Machine-learning estimates, not calculations

* RuB2(001)/BaGeF6(01-12) interface: estimated r2SCAN+rVV10 (remark: this method failed a lab check: work of separation) interfacial work of separation 0.89 J/m2
* ZnGa2Se4(001)/AgCuS(010) interface: estimated r2SCAN+rVV10 interfacial work of separation 0.95 J/m2